AgCdBeAlS4 in I-4; ML-r²SCAN; isochoric specific heat at 298 K 0.44 J/(g K)
Ta$_4$C$_3$ in Pnma, no. 62; ML-r²SCAN; isochoric specific heat at 298 K 0.17 J/(g K)